Approximate values from a learned model for materials that may not exist

We ran ML-DFT (r2SCAN) on Ba2Hf2Zn3Cl2O8 (Amm2) and found that its volume is 16 Å³/atom.
We ran ML-r2SCAN+rVV10 on Er30Mn5Se6S4 (P-6m2) and found that its volume is 24 Å³/atom.
We ran ML-r2SCAN+rVV10 on SnZr3Se8 (R-3m) and found that its volume is 26 Å³/atom.
When BaIr2O5 (Pnma) is calculated with ML-DFT (r2SCAN), the volume is 13 Å³/atom.
When FeIr12Ga3 (I4/mmm) is calculated with ML-DFT (r2SCAN), the volume is 14 Å³/atom.
When SrHgGe (C2/m) is calculated with ML-r2SCAN+rVV10, the volume is 26 Å³/atom.
We ran ML-DFT (r2SCAN) on Cu2Ba3 (P-3m1) and found that its volume is 41 Å³/atom.
When Y4V3Ti (Pmm2) is calculated with ML-DFT (r2SCAN), the volume is 25 Å³/atom.